Estimates from a network trained on simulations:

| Compound | Symmetry | Method | Vibrational free energy at 50 K [meV per atom] |
|---|---|---|---|
| ZnCl₂ (zinc chloride) | C2/m, monoclinic | ML-r2SCAN+rVV10 | 30.2 |
| Ba₂Sn₃O₈ | C2/m, monoclinic | ML-r2SCAN+rVV10 | 59.6 |
| Pr₂Nb₂O₇Cl₂ | C2/m, monoclinic | ML-r2SCAN | 58.4 |
| Zn₂GaSbO₆ | R3, rhombohedral | ML-r2SCAN | 66.7 |
| InCuGa₂S₄ | I-4, tetragonal | ML-r2SCAN | 37.4 |
| Ba₃Ga₂Cu₃ | P6₃/mmc, hexagonal | ML-r2SCAN | 16.9 |
| Ac2HBr4F | P21/m | ML-r2SCAN+rVV10 | 38.4 |
| La4Ti3O12 | P21/c | ML-r2SCAN | 60.5 |